{"formula": "Cd3MgNb2O9", "sg": "P-3m1", "case": "O vacancy, in the growth that favours it most", "xc": "ML-r2SCAN with HSE06 band edges", "remark": "further charges may be stable", "formation energy with Fermi level in mid gap [eV]": -0.6}
{"formula": "TiGe2O6", "sg": "C2/c", "case": "V on Ti's site, in the growth that favours it most", "xc": "ML-r2SCAN with HSE06 band edges", "remark": "further charges may be stable", "formation energy with Fermi level in mid gap [eV]": 0.3}
{"formula": "monoclinic Ba2CaMoO6", "sg": "#14", "case": "K interstitial (K_i), at the allowed chemical potentials that minimize its formation energy", "xc": "ML-r2SCAN with HSE06 band edges", "remark": "further charges may be stable", "formation energy with Fermi level in mid gap [eV]": 1.8}
{"formula": "trigonal Mg2In2Se5", "sg": "#164", "case": "Se-site vacancy (V_Se), at the allowed chemical potentials that minimize its formation energy", "xc": "ML-r2SCAN+rVV10 with HSE06 band edges", "remark": "further charges may be stable", "formation energy with Fermi level in mid gap [eV]": 0.7}